Calculated results with some random noise added

| compound | space group | system | method | remark | result |
|---|---|---|---|---|---|
| α-quartz SiO2 | - | Mg on Si's site next to Sn on Si's site | approximate HSE06 | the host may rearrange around Mg_Si–Sn_Si(0); the host may rearrange around Mg_Si(0) | binding energy (positive if they attract) (Mg_Si(0) + Sn_Si(0) → Mg_Si–Sn_Si(0)) 1.29 eV |
| beta-Ga2O3 | C2/m | 1NN complex of Mg on the Ga sublattice with a vacancy left by a missing Ga atom | approximate HSE06 | Mg_Ga–v_Ga(-4) may not be converged; Mg_Ga–v_Ga can rearrange into a lower defect; v_Ga can rearrange into a lower defect | energy gain upon Mg_Ga(-1) + v_Ga(-3) → Mg_Ga–v_Ga(-4) -0.78 eV |
| wurtzite AlN | - | Ca on Al's site next to Y on Al's site | approximate HSE06 | - | binding energy (positive if they attract) (Ca_Al(0) + Y_Al(0) → Ca_Al–Y_Al(0)) -0.2 eV |
| zircon-type ZrSiO4 | - | V_O-V_O pair | approximate HSE06 | - | binding energy evaluated at the valence band's top 0.74 eV |
| diamond cubic Si | Fd-3m | nearest-neighbor pair of a F atom at an interstitial site and Ga on the Si site | approximate HSE06 | - | binding energy for E_F pinned at the conduction band's bottom 0.23 eV |
| 4H-SiC | - | Cl substituting for C paired with an empty C lattice site at nearest-neighbour distance | approximate HSE06 | Cl_C–v_C(+5) may not be converged | binding energy (positive if they attract) (Cl_C(+3) + v_C(+2) → Cl_C–v_C(+5)) -1.73 eV |
| HfO2 | Pca21 | hydrogen atom at an interstitial site paired with an O_i interstitial | approximate HSE06 | - | pair binding energy at total charge +1 0.42 eV |